Estimates, from a fitted model

# ML-estimated electron affinity [eV]; ML-estimated Debye temperature [K]
AgK3C4N4O4 is 1.74 222
GeH5OI3As2 is 3.63 145
Pm2Te3 is 4.56 205
Ni0.8Pd0.2S is 4.68 340
Ir2SnMnF12 is 5.38 239
AsSRh is 4.55 430
Fe3In3Cs9P8 is 1.66 162
Ga2O is 3.69 328
Zn1.4Sn0.6N2 is 4.31 464
NiH5C3SN4 is 3.46 312
K3LaBr6 is 1.54 146
BaEuSe2 is 2.68 207
SnZnRb2S4 is 2.88 199
CH6NSiCl3 (Pm-3m, cubic) is 2.01 232
Hg1.46Sn0.54N2 is 4.71 223
Sn5Cu6Ba3Te16Se12 is 4.21 178
CdHg3C6Se6N6Cl2 (R3c) is 3.49 133
Ge1.01Se0.7Te0.3 is 4.23 212
BaP (Cmcm, orthorhombic) is 1.87 222
CsK2As is 0.90 157
In9Na3Te9As4 is 3.93 161
TeH5N2CCl3 is 3.42 191
Cr2RbICl6 is 4.40 183
Tb2Na2As6Se13 is 3.90 198